Surrogate-model predictions for possibly hypothetical materials (not first-principles results):

* LaNi2Si3 [I4/mmm]: ML-r2SCAN resistivity times mean free path 14.5 ×10⁻¹⁶ Ω m²
* Ti2Co2Cu6Ni2Ge5 [P2/m]: ML-r2SCAN resistivity times mean free path 21.7 ×10⁻¹⁶ Ω m²